Estimated by a model fitted to DFT

| formula | method | remark | work of separation [J/m^2] |
|---|---|---|---|
| YNi2 (100) (Fd-3m) on BaSnF6 (01-12) (R-3) | ML-estimated r2SCAN+rVV10 | this method failed a lab check: work of separation | 3.08 |
| P6/mmm LaGa2(0001) on P-6m2 MoP(10-10) | ML-estimated r2SCAN+rVV10 | - | 3.16 |
| I4/mmm ZrH2(101) on P-421m BaTe3(100) | ML-estimated r2SCAN+rVV10 | this method failed a lab check: work of separation | 1.6 |
| Au (111) (Fm-3m) on MgSc2S4 (100) (Fd-3m) | ML-estimated r2SCAN+rVV10 | this method failed a lab check: work of separation | 0.84 |
| YGe3 (021) (Cmcm) on RhTe (10-10) (P63/mmc) | ML-estimated r2SCAN+rVV10 | - | 1.65 |
| Nb2C (201) (Pnma) on TcP3 (100) (Pnma) | ML-estimated r2SCAN+rVV10 | this method failed a lab check: work of separation | 3.25 |
| P42/mnm CoGa3(001) on P4/mmm BaNb4O6(001) | ML-estimated r2SCAN+rVV10 | - | 1.65 |
| Pm-3m RuAl(100) on R-3c NdAlO3(01-12) | ML-estimated r2SCAN+rVV10 | this method failed a lab check: work of separation | 1.88 |
| SiC2N4 (100) (Pn-3m) on NaBr (100) (Fm-3m) | ML-estimated r2SCAN+rVV10 | - | 0.31 |
| MgIn2S4 (100) (Fd-3m) on BeS (100) (F-43m) | ML-estimated r2SCAN+rVV10 | - | 0.87 |
| TiN (100) (Fm-3m) on LiZn (111) (Fd-3m) | ML-estimated r2SCAN+rVV10 | - | 1.25 |
| P6/mmm SrPd5(10-10) on P63mc ZnO(11-20) | ML-estimated r2SCAN+rVV10 | this method failed a lab check: work of separation | 1.45 |
| Nb4O5 (101) (P42/nmc) on Ag2BaS2 (10-11) (P-3m1) | ML-estimated r2SCAN+rVV10 | this method failed a lab check: work of separation | 1.7 |
| ScSi (010) (Cmcm) on CaSO4 (100) (Cmcm) | ML-estimated r2SCAN+rVV10 | this method failed a lab check: work of separation | 0.66 |
| CdSe (0001)A (P63mc) on GaSb (111)A (F-43m) | ML-estimated r2SCAN+rVV10 | - | 0.9 |
| HgCdO2 (010) (C2/m) on OsAl2 (001) (I4/mmm) | ML-estimated r2SCAN+rVV10 | - | 2.63 |